Learned estimates of DFT results:

With ML-r2SCAN+rVV10 with HSE06 band edges, we obtain for NbAs (101) (I41md)/4H SiC (11-20) (remark: this method failed a lab check) a Φ_Bn of 1.44 eV.
Calculations on Pm (0001) (P63/mmc)/Sr3P4 (010) (Fdd2) with ML-r2SCAN+rVV10 with HSE06 band edges (remark: this method failed a lab check; 4f levels left out) yield a Φ_Bn of 0.28 eV.
With ML-r2SCAN+rVV10 with HSE06 band edges, we obtain for LiPd (10-10) (P-6m2)/HfS3 (001) (P21/m) (remark: this method failed a lab check) a Φ_Bn of 0.24 eV.
With ML-r2SCAN+rVV10 with HSE06 band edges, we obtain for Pt (100) (Fm-3m)/SrAl4O7 (001) (C2/c) (remark: this method failed a lab check) a Φ_Bn of 3.00 eV.